A fitted model's guesses for real and hypothetical materials (not first-principles results)

| Formula | Space group | System | Theory | Result |
|---|---|---|---|---|
| Mo2Co3As | #194 | (0001) face | an ML model of the study of adsorption in HSE06+D4 (starting from r²SCAN+rVV10's structures) | adsorption energy E_ads of CO calculated using HSE06 with the D4 dispersion correction -2.22 eV |
| Rh5GeSi | #123 | (113) face | ML-r²SCAN | DFT-r2SCAN CO adsorption energy -2.35 eV |
| Nb2CN | #166 | (01-11) face | an ML model of the study of adsorption in HSE06+D4 (starting from r²SCAN's structures) | adsorption energy E_ads of OH calculated using HSE06 with the D4 dispersion correction -0.99 eV |
| La3InTe6 | #18 | (001) face | an ML model of the study of adsorption in HSE06+D4 (starting from r²SCAN+rVV10's structures) | E_ads(O) from HSE06+D4 0.21 eV |
| NbZrSb2 | #166 | (10-14) face | ML-r²SCAN | r²SCAN adsorption energy of H -0.16 eV |
| FeNbSe3 | #11 | (100) face | ML-RPBE | E_ad of N using RPBE 1.75 eV |
| Cr3N2 | #167 | (11-23) face | an ML model of the study of adsorption in HSE06 (starting from r²SCAN's structures) | hybrid-DFT (HSE06) adsorption energy for *H -0.62 eV |
| Na6AmO6 | #148 | (01-12) face | an ML model of the study of adsorption in HSE06 (starting from r²SCAN's structures) | hybrid-DFT (HSE06) adsorption energy for *O 2.71 eV |
| TmSb | #225 | (211) face | ML-RPBE | E_ad of O using RPBE -0.77 eV |
| LiCo2O4 | #227 | (100) face | ML-RPBE | E_ad of O using RPBE 2.58 eV |
| Fe4Al3B | #123 | (100) face | ML-RPBE | E_ad of N using RPBE -1.06 eV |
| Ta5Mn4Ru | #123 | (110) face | ML-RPBE | ΔE_OH* (RPBE) -1.57 eV |
| Sb2TeS2 | #166 | (0001) face | ML-RPBE | E_ad of H using RPBE 0.86 eV |
| LiNi2In | #123 | (001) face | ML-RPBE | E_ad of H using RPBE -0.37 eV |
| Fe2MnN3 | #44 | (011) face | ML-RPBE | E_ad of C using RPBE 3.02 eV |
| EuTiO4 | #15 | (010) face | ML-RPBE | E_ad of C using RPBE 3.59 eV |